Task: estimate the ML-DFT (r2SCAN) result for Ru<sub>6</sub>LaCaB<sub>4</sub> (Pmmm).
Answer: predicted E<sub>gap</sub> 0.00 eV

Task: estimate the ML-r²SCAN+rVV10 result for C<sub>6</sub>H<sub>10</sub>NNaO<sub>9</sub>S (C2/m).
Answer: shear modulus μ 9.8 GPa

Task: estimate the ML-DFT (r2SCAN) result for Ta<sub>22</sub>Te<sub>49</sub>Se<sub>29</sub> glass (at.%) (remark: a learned potential made the glass).
Answer: ε<sub>s</sub> 21.3

Q: What does ML-r²SCAN with HSE06 band edges give for Pd on P's site in LiMgAlP2 (Pna21) (in the growth that favours it most) (remark: further charges may be stable)?
A: The defect formation energy at mid-gap is 2.21 eV.

Task: estimate the ML-DFT (r2SCAN) result for the (100) facet of Ga<sub>2</sub>CaO<sub>4</sub> (Pnma) (from the bulk band edges).
Answer: ionization energy 5.13 eV

Q: What does ML-DFT (r2SCAN) give for the (013) facet of PbHgBa<sub>3</sub>·H<sub>2</sub>Ba (Amm2)?
A: The E<sub>surf</sub> is 0.43 J/m².

Q: What does ML-hybrid DFT (HSE06) give for Ga<sub>3</sub>FeO<sub>6</sub> (P2<sub>1</sub>/m)?
A: The high-frequency dielectric constant is 4.06.

Q: What does ML-r²SCAN+rVV10 give for C15H9Br3N2O4S (P-1)?
A: The effective mass (holes) is 7.4 mₑ.

Task: estimate the ML-DFT (r2SCAN) result for Cu<sub>3</sub>GeTe<sub>4</sub> (P4/nmm).
Answer: unscreened plasma frequency 3.29 eV

Q: What does ML-r²SCAN+rVV10 give for amorphous Ti36Zr34Al18Sn12 oxide (remark: a learned potential made the glass)?
A: The energy of formation ΔE<sub>f</sub> is -3.24 eV atom⁻¹.

Task: estimate the ML-DFT (r2SCAN) result for ZnSrSO<sub>5</sub> (C2/c) (remark: without LO-TO splitting).
Answer: maximum zone-center phonon frequency (no LO-TO splitting) 1066 1/cm

Q: What does ML-HSE06 + spin-orbit coupling give for the In<sub>0.125</sub>Al<sub>0.8125</sub>Ga<sub>0.0625</sub>Sb/GaAsSb (Sb content 68.75%) interface (substrate: GaSb(001)) (remark: this method failed a lab check)?
A: The valence band step from the second layer to the first layer is -0.26 eV.

Task: estimate the ML-r²SCAN+U result for AgRb<sub>2</sub>SbO<sub>4</sub> (P4/mmm).
Answer: high-frequency dielectric constant 3.92

Task: estimate the ML-r²SCAN+rVV10 result for amorphous H39C22Ge39 at 1.573 g/cm³ (remark: a learned potential made the glass).
Answer: energy of formation ΔE<sub>f</sub> 0.16 eV atom⁻¹

Q: What does ML-DFT (r2SCAN) give for Ni<sub>2</sub>LaAs (P6<sub>3</sub>/mmc)?
A: The unscreened plasma frequency is 3.96 eV.

Q: What does ML-DFT (r2SCAN) give for SnAlCu<sub>2</sub>La (P4/nmm)?
A: The unscreened plasma frequency is 4.73 eV.